| Crystal | Method | Remark | Formation energy per atom (E_form) [eV/atom] |
|---|---|---|---|
| amorphous Fe72Ni22P6 | ML-r²SCAN | a learned potential made the glass | 0.02 |
| a-WAlSi (atomic ratio W:Al:Si = 87:9:4) | ML-r²SCAN | a learned potential made the glass | 0.34 |
| melt-quenched amorphous W–Sn–O (23.5 at.% W, 2 at.% Sn and 74.5 at.% O) | ML-r²SCAN+rVV10 | a learned potential made the glass | -2.19 |
| melt-quenched amorphous SiN:H (38 at.% Si, 35 at.% N and 27 at.% H, 1.903 g/cc) | ML-r²SCAN+rVV10 | a learned potential made the glass | -0.58 |
| melt-quenched amorphous Ta–Ti–Ba–Zr–O (17.9 at.% Ta, 5.1 at.% Ti, 5.1 at.% Ba, 3.8 at.% Zr and 67.9 at.% O) | ML-r²SCAN+rVV10 | a learned potential made the glass | -3.24 |
| melt-quenched amorphous Al–B–In–O (26.4 at.% Al, 10 at.% B, 3.6 at.% In and 60 at.% O) | ML-r²SCAN+rVV10 | a learned potential made the glass | -2.90 |
| melt-quenched amorphous TiSiOH (atomic ratio Ti:Si:O:H = 26:25:6:43, 2.206 g/cc) | ML-r²SCAN+rVV10 | a learned potential made the glass | -0.42 |
| melt-quenched amorphous Hf–Nb–La–O (19.5 at.% Hf, 8.8 at.% Nb, 4.2 at.% La and 67.4 at.% O) | ML-r²SCAN+rVV10 | a learned potential made the glass | -3.51 |
| melt-quenched amorphous InAsTe (atomic ratio In:As:Te = 49:8:43) | ML-r²SCAN+rVV10 | a learned potential made the glass | -0.24 |
| amorphous Ge40Se50Te10 | ML-r²SCAN+rVV10 | a learned potential made the glass | -0.13 |
| melt-quenched amorphous GeSbSe (atomic ratio Ge:Sb:Se = 4:49:47) | ML-r²SCAN+rVV10 | a learned potential made the glass | -0.10 |
| melt-quenched amorphous Si–Y–Nb–O (23.3 at.% Si, 10.1 at.% Y, 1.4 at.% Nb and 65.2 at.% O) | ML-r²SCAN+rVV10 | a learned potential made the glass | -3.21 |